formula  symmetry  system  theory  remark  ΔH_f of the defect at E_F = E_VBM + E_g/2 in its most favorable growth limit [eV]
rhombohedral ordered In₁.₅Al₀.₅O₃  R-3  Cᵢ defect  an ML model of the study of a defect (r²SCAN, against HSE06's band edges)  further charges may be stable  1.88